Approximate values from a learned model for materials that may not exist

[ML-r2SCAN with HSE06 band edges] CaAgSF (space group P4/nmm), S vacancy (remark: further charges may be stable): (+/0) level relative to the valence band maximum = 0.82 eV
[ML-DD-RSH-CAM] AlNaO6Si2 (space group No. 15), Vac_{Na} defect (remark: further charges may be stable): (+/0) level relative to the valence band maximum = 1.11 eV